Properties predicted by machine learning for possibly hypothetical materials (not simulated directly):

1. Bi$_3$Sc$_2$TbI$_{18}$ (C2, No. 5): ML-r2SCAN+rVV10 bulk modulus 11.5 GPa
2. WSrON$_2$ (P3$_2$21, No. 154): ML-r2SCAN meta-GGA bulk modulus 140 GPa
3. Th$_4$C$_2$O (C2/m, No. 12): ML-r2SCAN meta-GGA bulk modulus 103 GPa
4. In$_8$Au$_3$Y$_3$ (C2/m, No. 12): ML-r2SCAN meta-GGA bulk modulus 75 GPa